## CaPd2Sn in Cmcm, No. 63
ML-r2SCAN meta-GGA results
reflectance (633 nm): 60.2 %